lead zirconate titanate 50/50 [No. 160], vanadium incorporated on the zirconium sublattice
functional: ML-HSE06
remark: further charges may be stable
(0/1-) charge transition level above the VBM: 2.22 eV

GaAs₁₋ₓPₓ (x = 0.0625)/Ge heterostructure on a (001) GaP₀.₆₂₅Sb₀.₃₇₅ substrate
functional: ML-HSE06 + spin-orbit coupling
remark: this method failed a lab check
CBO (second layer relative to the first layer): -0.05 eV

CuSeO4 [I41/a]
functional: ML-r²SCAN
optical dielectric constant calculated with r2SCAN: 4.31

MgGeMoAu₆ [No. 12]
functional: ML-r²SCAN
bulk modulus B: 131 GPa

Mo(110) bonded to Al-terminated 211 MAX-type Ti₂AlC(0001)
functional: ML-r2SCAN+rVV10
remark: this method failed a lab check
ideal work of separation: 4.26 J/m²

Ge0.9375Sn0.0625/In0.875Al0.125As0.8125P0.1875 on GaSb(001)
functional: ML-HSE06 + spin-orbit coupling
remark: this method failed a lab check
CBO (second layer relative to the first layer): 0.20 eV

ScIr on β-Ga2O3(100)
functional: ML-r²SCAN
interface energy: -2.31 J/m²

NiCoMnMo₄B₇N₇Se₂S₆Cl₆ [No. 143]
functional: ML-HSE06
estimated band gap: 1.28 eV

KNaS₂O₇ [No. 2]
functional: ML-r²SCAN
bulk modulus B: 24.1 GPa

BaBPS₄ [No. 62]
functional: ML-HSE06
estimated band gap: 3.20 eV

Mg₂Pt₉Ge₈ [No. 162]
functional: ML-r²SCAN
resistivity ρ at 300 K: 44.0 μΩ cm

ScUNb₂TeO [No. 44]
functional: ML-r²SCAN
bulk modulus B: 123 GPa

NaBr·2H2O [P21/c]
functional: ML-r2SCAN+rVV10
hole effective mass mp*: 8.6 m_0

Ba2HgF6 [P21]
functional: ML-r²SCAN
estimated band gap: 3.52 eV

Mn₂Nb₂O₇ [No. 12]
functional: ML-r2SCAN+U
estimated band gap: 2.61 eV

TaN in contact with GaN(0001)
functional: ML-r²SCAN
interface energy: -1.02 J/m²